A fitted model's guesses for real and hypothetical materials (not simulated directly):

[ML-r2SCAN] Al3Ca2Ge (R-3m): estimated bandgap = 0.0 eV
[ML-r2SCAN] Sc5Sr2O9 (P-62m): estimated bandgap = 0.0 eV
[ML-r2SCAN] PdGe (P213): estimated bandgap = 0.0 eV
[ML-r2SCAN+rVV10] La4SnSbN (Cmcm): estimated bandgap = 0.0 eV